Surrogate-model predictions

Compound & Functional & Remark & Interfacial work of separation [J/m²] \\
\hline
orthorhombic TlF(100) on top of orthorhombic ZrGeTe$_{4}$(010) & ML-predicted r²SCAN+rVV10 & - & 0.2 \\
cubic Fe(110) on top of monoclinic YTaO$_{4}$(11-1) & ML-predicted r²SCAN+rVV10 & this method failed a lab check: work of separation & 1.4 \\
β-Li$_{3}$Sb(110) on top of cubic antiperovskite Ca$_{3}$PN(110) & ML-predicted r²SCAN+rVV10 & - & 0.8 \\
P63/mmc Re(10-10) on P63/mmc LaSeF(10-10) & ML-predicted r²SCAN+rVV10 & this method failed a lab check: work of separation & 0.6 \\
Cmcm Hf3AlN(001) on P21/c Ag2SiS3(10-1) & ML-predicted r²SCAN+rVV10 & this method failed a lab check: work of separation & 2.4 \\
C2/m Ni3Sn4(001) on Pm-3m TiIr3(100) & ML-predicted r²SCAN+rVV10 & - & 3.8 \\
cubic CaTe(100) on top of orthorhombic ScAlN$_{2}$(010) [wurtzite (10-10)] & ML-predicted r²SCAN+rVV10 & - & 0.8 \\
cubic YSe(100) on top of cubic ZnSe(100) & ML-predicted r²SCAN+rVV10 & this method failed a lab check: work of separation & 1 \\
orthorhombic Pb$_{3}$O$_{4}$(110) on top of rhombohedral Th$_{3}$N$_{4}$(0001) & ML-predicted r²SCAN+rVV10 & - & 1.1 \\
hexagonal Hf$_{2}$S(0001) on top of orthorhombic Pd$_{2}$B(101) & ML-predicted r²SCAN+rVV10 & - & 4.3 \\
body-centered cubic Na(100) on top of rock-salt NbN(100) & ML-predicted r²SCAN+rVV10 & - & 0.6 \\
inverse perovskite Ti$_{3}$AlN(110) on top of tetragonal Cu$_{2}$CdGeSe$_{4}$(103) & ML-predicted r²SCAN+rVV10 & this method failed a lab check: work of separation & 3.4 \\
cubic ThO$_{2}$(111) on top of trigonal Pd$_{3}$P$_{2}$S$_{8}$(0001) & ML-predicted r²SCAN+rVV10 & - & 0.2 \\
tetragonal CoSn$_{2}$(110) on top of face-centered cubic Pt(100) & ML-predicted r²SCAN+rVV10 & - & 3.6 \\
P63/mmc Ti3Al(10-10) on P-6m2 LiPd(10-11) & ML-predicted r²SCAN+rVV10 & - & 3.3 \\
cubic TiPtGe(100) on top of tetragonal SnO(001) & ML-predicted r²SCAN+rVV10 & - & 1.2 \\
hexagonal Cr$_{2}$AlC(0001) on top of tetragonal AgInSe$_{2}$(110) & ML-predicted r²SCAN+rVV10 & this method failed a lab check: work of separation & 2.5 \\
cubic RbAu(110) on top of cubic CdS(110) & ML-predicted r²SCAN+rVV10 & - & 0.7 \\
orthorhombic SrSn(111) on top of ζ-Fe2N-type W$_{2}$C(101) & ML-predicted r²SCAN+rVV10 & - & 2.6 \\
antifluorite Rh$_{2}$P(100) on top of tetragonal Mn$_{2}$Au(001) & ML-predicted r²SCAN+rVV10 & - & 4.1 \\
CsCl-type TbMg(100) on top of tetragonal Pt$_{2}$Si(100) & ML-predicted r²SCAN+rVV10 & - & 3.7 \\
Fm-3m Pb(111) on Pm-3m Ni3Si(110) & ML-predicted r²SCAN+rVV10 & - & 2.8 \\
TaN(10-11) (P-62m) on top of fcc Cu(100) & ML-predicted r²SCAN+rVV10 & - & 2.8 \\
TaN(10-10) (P-6m2) on top of layered hexagonal MgMoN$_{2}$(10-12) & ML-predicted r²SCAN+rVV10 & this method failed a lab check: work of separation & 1.7 \\